Estimates for ideal, clean interfaces

Compound & Functional & Remark & Ideal work of separation [J/m2] \\
\hline
Pb (111)/Pt-terminated PtCoO2 (0001) stack & surrogate r²SCAN+rVV10 & this method has passed no lab check, and failed one on pairs that react & 3.5 \\
Cr(110) on Al2O3(100) (β-gallia structure) & surrogate r²SCAN+rVV10 & this method failed a lab check: a work of adhesion's change between two substrates & 0.8 \\
α-GaGeTe (0001) covered by hexagonal WB2 (0001) & surrogate r²SCAN+rVV10 & this method failed a lab check: work of separation & 1.4 \\
monoclinic Ga2O3 (100) covered by α-W (110) & surrogate r²SCAN+rVV10 & this method failed a lab check: work of separation & 1.2 \\
monoclinic MoO2 (010) covered by tetragonal Nb5Si3 (101) & surrogate r²SCAN+rVV10 & - & 2.8 \\
tetragonal CuGaSe2 (110) covered by rhombohedral Bi (01-12) & surrogate r²SCAN+rVV10 & this method failed a lab check: work of separation & 0.5 \\
orthorhombic Mo2C (010) covered by kagome CoSn (0001) & surrogate r²SCAN+rVV10 & - & 4.6 \\
rhombohedral Sr2NI (0001) covered by cubic LaPb3 (110) & surrogate r²SCAN+rVV10 & this method failed a lab check: work of separation & 0.5 \\
Pm-3m BaNbO3(100) on Pm-3m LuPd(110) & surrogate r²SCAN+rVV10 & - & 1.8 \\
cubic YZn (110) covered by monoclinic TaTe2 (20-1) & surrogate r²SCAN+rVV10 & - & 1.4 \\
cubic V3Sn (100) covered by cubic ZrN (100) & surrogate r²SCAN+rVV10 & - & 3 \\
Im-3m Na(111) on P63/mmc ScAl3C3(0001) & surrogate r²SCAN+rVV10 & this method failed a lab check: work of separation & 1.4 \\
cubic Mo3Ge (111) covered by hcp Lu (0001) & surrogate r²SCAN+rVV10 & - & 4 \\
Pm-3m LaZn(110) on Fm-3m Pb(111) & surrogate r²SCAN+rVV10 & - & 1.5 \\
TaN (10-10) (P-62m) covered by hexagonal NiSb (0001) & surrogate r²SCAN+rVV10 & - & 3.8 \\
tetragonal Cu2ZnGeS4 (110) covered by tetragonal CsAuCl3 (112) & surrogate r²SCAN+rVV10 & - & 0.6 \\
trigonal MgO2H2 (0001) covered by rhombohedral MgPSe3 (0001) & surrogate r²SCAN+rVV10 & - & 0.2 \\
cubic K2SnCl6 (110) covered by hexagonal Ru (0001) & surrogate r²SCAN+rVV10 & this method failed a lab check: work of separation & 0.8 \\
P-3m1 Er2O2Se(0001) on Fm-3m CaTe(100) & surrogate r²SCAN+rVV10 & - & 0.5 \\
tetragonal Nb4N5 (001) covered by cubic ZrRu (100) & surrogate r²SCAN+rVV10 & - & 3.5 \\
Pm-3m ScAl3(111) on Pm-3m YPd3(111) & surrogate r²SCAN+rVV10 & - & 3.4 \\
chalcopyrite AgAlTe2 (101) covered by zircon-type TbVO4 (100) & surrogate r²SCAN+rVV10 & - & 0.6 \\
half-Heusler ThNiSn (100) covered by rutile IrO2 (110) & surrogate r²SCAN+rVV10 & this method failed a lab check: work of separation & 3.6 \\
rhombohedral InF3 (01-12) covered by orthorhombic MgGeN2 (010) & surrogate r²SCAN+rVV10 & - & 2.1 \\